Pnnm RuSb2 (010) on a Pnma SrCaSi (001) substrate by ML-r2SCAN+rVV10 with HSE06 band edges → valence band offset ΔEv (positive if lower in the substrate) -0.27 eV
Fm-3m RbH(100) on I41/amd GdVO4(100) by ML-r2SCAN+rVV10 with HSE06 band edges (remark: 4f levels left out) → valence band offset ΔEv (positive if lower in the substrate) 2.88 eV
F-43m HoNiSb(110) on F-43m CdSe(110) by ML-r2SCAN+rVV10 with HSE06 band edges (remark: 4f levels left out) → valence band offset ΔEv (positive if lower in the substrate) 1.63 eV
Cmcm MgTi2O5 (001) on an Amm2 BaTiO3 (100) substrate by ML-r2SCAN+rVV10 with HSE06 band edges → valence band offset ΔEv (positive if lower in the substrate) -0.27 eV
I-42d CuAlTe2(110) on Pm-3m SrZrO3(110) by ML-r2SCAN+rVV10 with HSE06 band edges → valence band offset ΔEv (positive if lower in the substrate) 3.22 eV
Pnma GeS (100) on a Pnma GeSe (100) substrate by ML-r2SCAN+rVV10 with HSE06 band edges → valence band offset ΔEv (positive if lower in the substrate) -0.17 eV
Pm-3m Ca3SnO (110) on a P6_3mc ZnO (11-20) substrate, fit 2 by ML-r2SCAN+rVV10 with HSE06 band edges → valence band offset ΔEv (positive if lower in the substrate) 3.14 eV
Pbam PbZrO3(001) on Pnma LaYO3(001) by ML-r2SCAN+rVV10 with HSE06 band edges → valence band offset ΔEv (positive if lower in the substrate) 0.30 eV
Fm-3m SrS (100) on a R-3c Al2O3 (0001) substrate by ML-r2SCAN+rVV10 with HSE06 band edges → valence band offset ΔEv (positive if lower in the substrate) 2.31 eV
I4/mmm Ba2ZrO4 (001) on a P-43m Cu3VS4 (100) substrate, fit 2 by ML-r2SCAN+rVV10 with HSE06 band edges → valence band offset ΔEv (positive if lower in the substrate) -0.42 eV
Fm-3m CaS (100) on a P-3m1 Ge2As2Te5 (0001) substrate by ML-r2SCAN+rVV10 with HSE06 band edges → valence band offset ΔEv (positive if lower in the substrate) -0.81 eV
I-42d CdGeAs2 (110) on a F-43m LiAlGe (110) substrate by ML-r2SCAN+rVV10 with HSE06 band edges → valence band offset ΔEv (positive if lower in the substrate) -0.57 eV
Pa-3 SrN2O6 (110) on a P4_2/mnm SiO2 (100) substrate, fit 2 by ML-r2SCAN+rVV10 with HSE06 band edges → valence band offset ΔEv (positive if lower in the substrate) -0.41 eV
Fm-3m LiF (100) on a Fmmm Cs2P3 (111) substrate, fit 2 by ML-r2SCAN+rVV10 with HSE06 band edges → valence band offset ΔEv (positive if lower in the substrate) -6.43 eV
Pca2_1 HfO2 (100) on a F-43m BeSe (110) substrate by ML-r2SCAN+rVV10 with HSE06 band edges → valence band offset ΔEv (positive if lower in the substrate) -3.23 eV
F-43m AlSb (111)B on a Cm ScAl3N4 (010) [wurtzite (11-20)] substrate by ML-r2SCAN+rVV10 with HSE06 band edges → valence band offset ΔEv (positive if lower in the substrate) 2.27 eV